ML-DFT (r2SCAN) predicts that PtTe/BAs (001) has an interfacial energy of 0.42 J/m2.
ML-hybrid DFT (HSE06) predicts that ordered Li3Ag2Bi5Te7.5Se2.5 in P-1 has an estimated band gap of 0.91 eV.
ML-r²SCAN+U gives Ni7GeTa16O48 in C2/m a B_0 of 213 GPa.
ML-r²SCAN+U and HSE06 predicts that MnFe2F6 in P42/mnm has a high-frequency dielectric constant of 2.35.
ML-DFT (r2SCAN) predicts that the Ca–Ag antisite pair in AgCaSrF5 in Pnma (charge: 0) has an energy required to interchange two atoms on nearby lattice sites of 0.66 eV.
ML-DFT (r2SCAN) gives MoSr5O8(112) in Pnnm (from the bulk band edges) a VBM depth below vacuum of 4.51 eV.
ML-hybrid DFT (HSE06) gives SnPBS4 in P21 a high-frequency dielectric constant of 6.16.
ML-r²SCAN+rVV10 gives lutetium oxide(100) in C2/m (from the bulk band edges) a VBM depth below vacuum of 6.09 eV.
ML-r²SCAN+rVV10 gives In2Ba2Se5 in P-3m1 a plasma energy ħω_p of 0.79 eV.
ML-DFT (r2SCAN) gives Cu3IrZn4 in P4/mmm a B_0 of 152 GPa.
ML-DFT (r2SCAN) gives a-PAlOxNy (P:Al = 87:13, O:N = 63:37) (remark: a learned potential made the glass) a total dielectric constant (electronic + ionic) of 5.85.
ML-DFT (r2SCAN) predicts that an isolated O solute atom in copper has an enthalpy of solution from the pure element of 0.19 eV.
ML-DFT (r2SCAN) gives the In–Pt antisite pair in Mg2In3Si3Pt3 in Pnma (charge: 0) an energy required to interchange two atoms on nearby lattice sites of 1.80 eV.
ML-hybrid DFT (HSE06) gives Ge on Sb's site in ZnSb in Pbca (remark: further charges may be stable) a (0/−1) level relative to the valence band maximum of 0.00 eV.
ML-optB86b-vdW predicts that ordered ZnTe0.8S0.2(010) in Imm2 has a surface energy σ of 0.35 J/m2.
ML-DFT (r2SCAN) gives an amorphous SiO2–HfO2 dielectric stack incorporating a layer of Gd–Sn–O with cation fractions of 75% Gd and 25% Sn (remark: a learned potential made the glass; this method failed a lab check; the HfO2 is largely crystalline) a V_th shift of -0.359 V.
ML-DFT-PBEsol gives Ga3Ge3Sb34Mo8 in P4/mmm an estimated band gap of 0.00 eV.
ML-r²SCAN with HSE06 band edges gives Mn replacing Ca in calcium fluoride in Fm-3m (in the growth that favours it most) (remark: further charges may be stable) a defect formation energy at mid-gap of 0.01 eV.
ML-DFT (r2SCAN) gives P12Sr3Sn in P4/mmm a B_0 of 43.0 GPa.
ML-r²SCAN with HSE06 band edges gives Ni replacing Sb in AgGeSbSe3 in Cc (remark: further charges may be stable) a (0/−1) level relative to the valence band maximum of 0.24 eV.
ML-r²SCAN and r²SCAN+rVV10 predicts that Y3LaSe6 in P2/m has a high-frequency dielectric constant of 6.77.
ML-DFT (r2SCAN) gives BaNaSb in P4/nmm a B_0 of 27.4 GPa.
ML-DFT (r2SCAN) gives Ru2SrB2N(101) in I4/mmm a work function of 2.70 eV.
ML-hybrid DFT (HSE06) gives CuSb7Se16F48 in Pbcm an estimated band gap of 1.76 eV.
ML-r²SCAN+rVV10 predicts that a-P0.55C0.38N0.07 (mass density 2.525 g cm⁻³) (remark: a learned potential made the glass) has a Young's modulus E of 188 GPa.
ML-HSE06 with spin–orbit coupling predicts that the Mg0.8125Cd0.1875Se–Al0.25In0.75As heterointerface, coherently strained to (001)-oriented GaAs (remark: this method failed a lab check) has a valence band offset (Cd0.1875Mg0.8125Se relative to In0.75Al0.25As) of -1.58 eV.
ML-r²SCAN+rVV10 predicts that TlN2SO2F5 in P2_1/m has a formation enthalpy of -1.20 eV atom⁻¹.
ML-hybrid DFT (HSE06) gives MgEr2Te4 in Fd-3m (remark: 4f levels left out) an estimated band gap of 1.35 eV.
ML-r²SCAN and r²SCAN+rVV10 predicts that Al2Cd3Te6 in R3 has an ε(0) of 10.0.
ML-r²SCAN+rVV10 gives BiScYRb3Te6 in P-1 an electron band mass of 1.08 m0.
an ML model of a dielectric-dependent hybrid with spin–orbit coupling gives LaInO3/KTaO3 on LaInO3(001) (remark: this method failed a lab check) a valence band offset (LaInO3 relative to KTaO3) of -0.01 eV.
ML-DFT (r2SCAN) gives GaFeCrTi in F-43m (remark: without LO-TO splitting) a highest Γ-point phonon frequency of 293 1/cm.